Estimates, from a fitted model

# ML-estimated static dielectric constant; ML-estimated fundamental band gap [eV]; ML-estimated linear coefficient of thermal expansion [10⁻⁶/K]; ML-estimated Debye temperature [K]
barium lanthanum tantalum oxide (Ba2LaTaO6) is 40 4.48 7.1 320
Cs4KPbClO8 is 9 3.02 30 170
PbZr0.76Ti0.24O3 is 120 3.69 6.2 330
Ba2CaGe2O7 (P-421m) is 10 5.15 11 360
IrO(SO4) (Pnma) is 7.9 1.57 12 330
SeCO is 3.1 4.97 26 140
Pt2S3O8 is 5.6 2.68 19 210
Ba5Ta2.34Sb1.66O15 is 22 4.00 10 380
Rb2BeI4 is 5.5 4.88 40 110
Cs2V3Fe2H3O10 is 9 1.59 15 290
GaAsS4 is 9 2.78 12 240
cobalt nickel vanadium oxide (Co1.03Ni1.97V2O8) is 9 1.96 9 500
Sr2BiNb0.6P0.4O6 is 31 3.13 11 330
Ba2TbSb0.08Nb0.92Ce0.018O6.036 is 37 3.64 7.6 420
LiSi0.2Ge0.8BO4 is 6.3 6.36 9 650
La2TmIO4 is 16 4.54 14 260
Li2Ta3Y5Ti3O22 is 30 3.58 8 490
lead tin selenide (Pb0.89Sn0.11Se) is 290 0.10 20 170
zirconium tin oxide (Zr3SnO8) is 22 5.00 6.2 530
Ba2Cu2SnTe5 is 16 0.66 16 170
barium yttrium bismuth oxide (BaYBiO4) is 33 3.06 12 300
Ni3As2S8 is 11 1.18 14 290
AsH7Mn2O2 is 7.9 3.33 18 340
SrMgO(SO4) is 8 6.98 14 440
Ba2Ca3Nb4O15 (P-3m1) is 48 3.92 11 430
Tb0.97Dy0.03TaTiO6 is 31 3.53 6.7 460
Ba2Nd0.3Dy0.7NbCe0.018O6.04 is 43 3.80 7.8 410
Gd0.08NbV0.006Zn0.007Bi0.92O4.022 is 55 3.35 7.2 340
barium nickel lead oxide (Ba2NiPb2O7) is 18 1.44 11 280
La4NdMg4B3O16 is 19 5.67 10 480
strontium calcium tin oxide (SrCaSn2O6) (P4mm) is 18 4.26 9 520
Cr2Ca2H2O9 is 8 2.60 15 380